Approximate values: calculated results with some random noise added.

Applied to vacancy-mediated tellurium diffusion on the arsenic sublattice in InGaAs2 (#115, ordered zinc-blende, 2+ charge state) (remark: The guest and the vacancy have formal charges of one sign, so they may repel, and be kept together only by the definition; In r2SCAN, at the highest saddle, a mostly filled level lies 0.22 eV above the host's conduction edge, so with that method's gap the defect may not hold this charge there), approximate HSE06 hybrid DFT gives the barrier to migration along the (0 0 1) plane as 2.34 eV.
We consider diffusion of interstitial sulfur in boron nitride (BN) (#194, hexagonal, 2- charge state), for which the approximate HSE06 hybrid DFT barrier to migration along the (0 0 1) plane is 0.88 eV.
System: diffusion of interstitial molybdenum in copper(I) oxide (Cu2O) (#224, cuprite, 2+ charge state) (remark: The search reached its limit of time before it had tried every likely hop, so a lower path is likelier than usual); functional: approximate r2SCAN meta-GGA; migration energy (Em) for three-dimensional transport: 1.40 eV.
Next is diffusion of interstitial boron in cadmium telluride (CdTe) (#216, zinc-blende, 3+ charge state), where approximate HSE06 hybrid DFT puts the migration energy (Em) for three-dimensional transport at 1.71 eV.
Density functional theory with approximate r2SCAN meta-GGA puts the barrier to migration along the (0 0 1) plane for diffusion of interstitial zirconium in beryllia (BeO) (#186, wurtzite, 2+ charge state) (remark: If the spin changes on the way, to 2 unpaired electrons, the barrier in r2SCAN could be as low as 1.98 eV) at about 2.27 eV.
Approximate HSE06 hybrid DFT puts the migration energy (Em) for three-dimensional transport for diffusion of interstitial iron in silicon (Si) (#227, diamond-cubic, neutral charge state, unpaired electrons: 2) at 1.0 eV.
